Estimates, from a fitted model

# ML-estimated lattice constant a [Å]
Ge₃Mg₇ (P6₃mc): 6.218
Sc₀.₆Ti₀.₄Al₃ (Pm3̄m): 4.108
NaNi₆Sb₄ (P6̄m2): 7.31
Sr₂MnO₂Cd₁.₅S₁.₉₆Hg₀.₀₄ (I4/mmm): 4.217
CuFTe₃ (R3̄m): 7.57
MnCd0.95In0.05Ni (Fm-3m): 6.52
Br₁₂ORb₂Zr₃ (R3̄m): 10.51
B₂CeSi₂ (P4/mbm): 4.449
Ca₀.₆₉₄La₀.₃₀₆Fe₀.₆₆Pd₀.₃₄As₂ (I4/mmm): 5.009
CCeGe₂Mn₂ (P4/mmm): 4.051
ErCoGe (P4/nmm): 5.183
Dy₄Rh₇Sb₆ (Im3̄m): 8.53
ZrFeF6 (Fm-3m): 8.43
BiCdRb (P4/nmm): 4.993
AgS₂₇Ti₆Tl₅ (P31c): 9.15
F₆H₈IrN₂ (P3̄m1): 5.595
Rb2PbH6O6 (R-3): 7.20
Eu2MnSi2S6O (P-421m): 9.71
ReSnTi (P6̄2m): 6.91
Fe0.8Mg0.2Sb2O4 (P42/mbc): 8.87
In2Fe (I4/mcm): 6.86
Al₂CTa₃ (P4₁32): 7.23
Al₂BeTe₄ (I4̄): 6.144
BaCu₀.₅₅In₁.₄₅P₂ (I4/mmm): 4.446